Approximate values from a learned model for materials that may not exist (not calculations):

[ML-r2SCAN+rVV10] amorphous Hf46Al39La10Si5 oxide (remark: a learned potential made the glass): mass density = 6.71 g cm⁻³
[ML-r2SCAN+rVV10] a-Hf22.6La13.2Al3.1O44N17.1 (remark: a learned potential made the glass): mass density = 7.98 g cm⁻³
[ML-r²SCAN] amorphous Ni69Cu18W13 (remark: a learned potential made the glass): mass density = 11.04 g cm⁻³
[ML-r2SCAN+rVV10] amorphous silicon-tellurium-selenium (50 at.% Si, 31 at.% Te and 19 at.% Se) (remark: a learned potential made the glass): mass density = 3.75 g cm⁻³
[ML-r2SCAN+rVV10] a-In25.2Al12.8Ga2O60 (remark: a learned potential made the glass): mass density = 5.76 g cm⁻³
[ML-r2SCAN+rVV10] a-Ti26.2Hf4.8Mg3.4O65.5 (remark: a learned potential made the glass): mass density = 4.78 g cm⁻³
[ML-r2SCAN+rVV10] a-Al16.2Si12Y9.4O62.4 (remark: a learned potential made the glass): mass density = 3.44 g cm⁻³
[ML-r2SCAN+rVV10] a-Si23.6La11.6O64.7 (remark: a learned potential made the glass): mass density = 3.86 g cm⁻³
[ML-r2SCAN+rVV10] a-B34.4Hf4.7O60.9 (remark: a learned potential made the glass): mass density = 2.88 g cm⁻³
[ML-r2SCAN+rVV10] a-Si21.8Mg9.8Al6O62.4 (remark: a learned potential made the glass): mass density = 2.60 g cm⁻³
[ML-r2SCAN+rVV10] amorphous W53S37Ge10 oxide (remark: a learned potential made the glass): mass density = 4.49 g cm⁻³
[ML-r2SCAN+rVV10] a-Te26.7La8O65.3 (remark: a learned potential made the glass): mass density = 5.59 g cm⁻³